Y3O4I (space group Cmcm, orthorhombic) | ML-r2SCAN | hole polaron mass 4.2 m_e
B2SbAs (space group P-4m2) | ML-r2SCAN+rVV10 and r2SCAN | hole polaron mass 0.280 m_e
ZrSi2N4 (space group I-4, tetragonal) | ML-r2SCAN | hole polaron mass 2.91 m_e
Y20Al3GaN24 (space group Pm) | ML-r2SCAN | hole polaron mass 1.57 m_e
PuSc2Na3S6 (space group C2/m, monoclinic) | ML-r2SCAN+rVV10 and r2SCAN | hole polaron mass 6.2 m_e
La7InN8 (space group P-62c, hexagonal) | ML-r2SCAN | hole polaron mass 1.76 m_e
Mo2Ag6O7BrF3 (space group P3m1, trigonal) | ML-r2SCAN | hole polaron mass 4.5 m_e
ZnInAlTe3Se (space group Pmmn) | ML-r2SCAN+rVV10 and r2SCAN | hole polaron mass 0.51 m_e
Al8NAs7 (space group C2/m, monoclinic) | ML-r2SCAN | hole polaron mass 0.56 m_e
In2Sb2Te3O3 (space group P2/c, monoclinic) | ML-r2SCAN+rVV10 and r2SCAN | hole polaron mass 0.61 m_e
SnAl2ZnAs4 (space group I-42m, tetragonal) | ML-r2SCAN | hole polaron mass 0.364 m_e
CuBe2BS4 (space group P-42m) | ML-r2SCAN+rVV10 and r2SCAN | hole polaron mass 0.84 m_e
BaSi6N8 (space group P-62m, hexagonal) | ML-r2SCAN | hole polaron mass 3.40 m_e
AlCu2YO4 (space group P-3m1, trigonal) | ML-r2SCAN | hole polaron mass 7.1 m_e
W3Bi4O12 (space group I-43d, cubic) | ML-r2SCAN | hole polaron mass 3.25 m_e
WYN3 (space group P21/m, monoclinic) | ML-r2SCAN | hole polaron mass 1.57 m_e
WScN3 (space group P21/m, monoclinic) | ML-r2SCAN | hole polaron mass 1.57 m_e
PrTlTe4 (space group P4/nbm, tetragonal) | ML-r2SCAN+rVV10 and r2SCAN | hole polaron mass 0.339 m_e
BiPO4 (space group Imma, orthorhombic) | ML-r2SCAN | hole polaron mass 4.7 m_e
SbSI (space group Pnma) | ML-r2SCAN+rVV10 and r2SCAN | hole polaron mass 1.44 m_e
WPdSrO6 (space group P312, trigonal) | ML-r2SCAN | hole polaron mass 4.3 m_e
MgH4P2O4 (space group Pmma, orthorhombic) | ML-r2SCAN+rVV10 and r2SCAN | hole polaron mass 6.6 m_e
ScAuLa2Te5 (space group Cmc21, orthorhombic) | ML-r2SCAN+rVV10 and r2SCAN | hole polaron mass 0.337 m_e
In2TeO6 (space group P42/mnm, tetragonal) | ML-r2SCAN | hole polaron mass 3.44 m_e
In2Nb2MnO10 (space group P-1, triclinic) | ML-r2SCAN | hole polaron mass 7.1 m_e
GaCo2Nb2Sb (space group I-42d, tetragonal) | ML-r2SCAN | hole polaron mass 0.64 m_e
BaPr2Fe2S2O9 (space group P21) | ML-r2SCAN | hole polaron mass 8.6 m_e
Ca4SiP4 (space group P4bm) | ML-r2SCAN | hole polaron mass 1.25 m_e
AlK3BAs3 (space group P63mc, hexagonal) | ML-r2SCAN | hole polaron mass 1.84 m_e
SrSe2 (space group C2/c, monoclinic) | ML-r2SCAN+rVV10 and r2SCAN | hole polaron mass 1.39 m_e
BaLa2S4 (space group Pnma) | ML-r2SCAN+rVV10 and r2SCAN | hole polaron mass 2.91 m_e
SnCd3BeAs2P2 (space group P21/m, monoclinic) | ML-r2SCAN | hole polaron mass 0.315 m_e